Estimates for ideal, clean interfaces

1. Cu(111)–cubic perovskite-type KMgF3(110) interface: estimated r²SCAN+rVV10 (remark: this method failed a lab check: a work of adhesion's change between two substrates) separation work 0.49 J m-2